Surrogate-model predictions

ML-estimated HSE06 predicts that the N interstitial with Sn substituting for C as its nearest neighbour in diamond (remark: shallow levels aren't counted) has a 0/-1 level relative to the VBM of 3.13 eV.